compound; space group; case; method; surface energy [J/m2]
tetragonal BiSn4Se5 (100); I4; -; ML-DFT (r2SCAN); 0.16
Nb6PbSi; F4132; (331) surface; ML-DFT (r2SCAN); 2.01
orthorhombic ZnB6N6 (010); Pmm2; -; ML-DFT (r2SCAN); 0.04
monoclinic Pa4Al3InPt8 (001); P21/m; -; ML-DFT (r2SCAN); 1.27
tetragonal CaPd4As2 (221); P42/mnm; -; ML-DFT (r2SCAN); 1.07
orthorhombic YPdZn2 (001); Cmcm; -; ML-DFT (r2SCAN); 1.32
orthorhombic MgZn2S3 (310); Cmc21; -; ML-r2SCAN+rVV10; 0.66
tetragonal YZrTi6N8 (001); P4/nmm; -; ML-DFT (r2SCAN); 1.08
rhombohedral Zr3Mo3AlMg (10-11); R3; -; ML-r2SCAN+rVV10; 2.19
orthorhombic Ni5P6N4 (100); Amm2; -; ML-DFT (r2SCAN); 0.79
monoclinic Sm2Si2ON4 (101); P21; -; ML-DFT (PBEsol); 1.55
triclinic VNbTe4 (010); P1; -; ML-r2SCAN+rVV10; 0.30
monoclinic ZnC2S2F4 (001); C2/m; -; ML-r2SCAN+rVV10; 0.13
monoclinic Ca3YV4O12 (010); Pm; -; ML-DFT (r2SCAN); 1.27
monoclinic CuZnSe4 (010); P2/c; -; ML-r2SCAN+rVV10; 0.35
orthorhombic SrPt5Sb2 (100); Immm; -; ML-DFT (r2SCAN); 0.81